Properties predicted by machine learning for possibly hypothetical materials (not simulated directly)

Within ML-DFT (r2SCAN), largely disordered CaCr/a-SiO2 (remark: a learned potential made the glass) is found to have a work of separation W_sep without relaxation of 3.16 J m-2.